Estimates for ideal, clean interfaces

SbI3(0001) [R-3] deposited on CaF2(111) [Fm-3m] by ML-r²SCAN+rVV10 → work of separation 0.2 J/m²
Pd(001) bonded to CaSnO3(001) (orthorhombic perovskite structure) by ML-r²SCAN+rVV10 (remark: this method failed a lab check: a work of adhesion's change between two substrates) → work of separation 1.59 J/m²
Ni(111) bonded to RhSi(110) (FeSi structure) by ML-r²SCAN+rVV10 (remark: this method has passed no lab check, and failed one on pairs that react) → work of separation 3.68 J/m²
Cr(110) on IrO2(100) (rutile structure) by ML-r²SCAN+rVV10 (remark: this method has passed no lab check, and failed one on pairs that react) → work of separation 4.79 J/m²
TmTl(111) [Pm-3m] deposited on ScBO3(10-14) [R-3c] by ML-r²SCAN+rVV10 (remark: this method failed a lab check: work of separation) → work of separation 1.29 J/m²
Pm-3m LuMg(111) on P63/mmc Li3As(10-10) by ML-r²SCAN+rVV10 (remark: this method failed a lab check: work of separation) → work of separation 1.38 J/m²
HfTe3(001) [P2_1/m] deposited on GaSe(0001) [P6_3/mmc] by ML-r²SCAN+rVV10 (remark: this method failed a lab check: work of separation) → work of separation 0.25 J/m²
TiAl(110) [P4/mmm] deposited on HfW2(100) [Fd-3m] by ML-r²SCAN+rVV10 → work of separation 4.28 J/m²
Y3Ge5(001) [Fdd2] deposited on HfRu(110) [Pm-3m] by ML-r²SCAN+rVV10 → work of separation 2.91 J/m²
I4/mmm ZrAl3(101) on Pnnm PtGe2(110) by ML-r²SCAN+rVV10 → work of separation 2.49 J/m²
Ta2GaC(0001) [P6_3/mmc] deposited on YSF(0001) [P6_3/mmc] by ML-r²SCAN+rVV10 (remark: this method failed a lab check: work of separation) → work of separation 1.24 J/m²
V2GaC(0001) [P6_3/mmc] deposited on AgAlTe2(110) [I-42d] by ML-r²SCAN+rVV10 (remark: this method failed a lab check: work of separation) → work of separation 2.42 J/m²
FeAl3Si2(001) [Pbcn] deposited on PdP2O6(010) [Pmna] by ML-r²SCAN+rVV10 (remark: this method failed a lab check: work of separation) → work of separation 1.53 J/m²
Sr(0001) [P6_3/mmc] deposited on Pt3Ge(101) [I4/mcm] by ML-r²SCAN+rVV10 → work of separation 2.73 J/m²
RbF(100) [Fm-3m] deposited on Rb3AuO(110) [Pm-3m] by ML-r²SCAN+rVV10 → work of separation 0.19 J/m²
BaTiO3(110) [P4mm] deposited on SiO2(10-11) [P3_221] by ML-r²SCAN+rVV10 → work of separation 2.43 J/m²
P42/mnm CoGa3(001) on P4/mmm BaNb4O6(001) by ML-r²SCAN+rVV10 → work of separation 1.65 J/m²
MoP(10-10) [P-6m2] deposited on PbSe(100) [Fm-3m] by ML-r²SCAN+rVV10 (remark: this method failed a lab check: work of separation) → work of separation 1.04 J/m²
Pa(110) [I4/mmm] deposited on TmAu(110) [Pm-3m] by ML-r²SCAN+rVV10 → work of separation 2.82 J/m²
TbHg(110) [Pm-3m] deposited on TaMoN(001) [P4/nmm] by ML-r²SCAN+rVV10 → work of separation 2.04 J/m²
Pnnm CrB4(101) on Fd-3m Si(110) by ML-r²SCAN+rVV10 (remark: this method failed a lab check: work of separation) → work of separation 2.63 J/m²
Ca4Bi2O(001) [I4/mmm] deposited on BP(110) [F-43m] by ML-r²SCAN+rVV10 → work of separation 0.86 J/m²
P63/mmc La(0001) on Pbam Ru5Si3(010) by ML-r²SCAN+rVV10 → work of separation 3.58 J/m²
P4/nmm HfSiS(001) on Fdd2 Au2O3(110) by ML-r²SCAN+rVV10 (remark: this method failed a lab check: work of separation) → work of separation 1.88 J/m²